Estimates, from a fitted model

Columns: ML-estimated band gap [electron-volts]; ML-estimated melting point [kelvin]; ML-estimated electronic dielectric constant
Cl<sub>8</sub>CuNa<sub>6</sub> | 3.02, 757, 2.47
GeSe<sub>0.96</sub>O<sub>0.04</sub> | 1.20, 838, 13.5
Ca2ZnAs2 | 1.49, 1558, 8.9
GeSSe | 2.55, 909, 5.6
AgAl<sub>2</sub>CuSe<sub>4</sub> | 2.59, 1290, 5.8
MnSeTe | 0.97, 1121, 13.6
LaGdFe2O6 | 2.10, 1958, 5.5
AsCu<sub>2</sub>LiO<sub>4</sub> | 2.11, 1088, 3.91
AlCdIn<sub>3</sub>Se<sub>7</sub> | 2.06, 1246, 6.4
P<sub>2</sub>RbS<sub>6</sub>Sb | 2.85, 786, 5.3
Ag<sub>6</sub>MgO<sub>10</sub>Se<sub>2</sub>Si | 2.73, 997, 4.12
Na<sub>0.6</sub>Cs<sub>0.4</sub>LiSe | 3.29, 1090, 3.95
Al<sub>3</sub>Cl<sub>12</sub>Tl | 3.86, 400, 2.72
CsCe<sub>1.4</sub>Dy<sub>0.6</sub>CuSe<sub>4</sub> | 1.45, 1484, 5.7
O<sub>5</sub>S<sub>2</sub>Sc<sub>2</sub>Sr<sub>3</sub>Zn<sub>2</sub> | 3.65, 1778, 4.66
BInP<sub>2</sub> | 1.79, 1405, 9.9
Tl2Sb8Se13 | 0.94, 830, 16.3
CaZn<sub>0.5</sub>Ni<sub>0.5</sub>SeO | 1.59, 1523, 5.9
Al₈CuHo₂O₁₆ [Pbam, #55] | 3.37, 1975, 3.28
Hg0.16Cd0.04In2.4Ag0.4Te4 | 0.65, 1000, 9.4
Zn<sub>0.25</sub>Cd<sub>3.75</sub>Co<sub>0.005</sub>GeS<sub>6</sub> | 2.58, 1296, 5.5
Zr<sub>0.09</sub>Ti<sub>0.91</sub>S<sub>3</sub> | 1.07, 1296, 9.4
BiCo<sub>2</sub>F<sub>8</sub>Na | 4.13, 1072, 2.40
As<sub>0.95</sub>P<sub>0.05</sub> [#64] | 0.53, 779, 13.3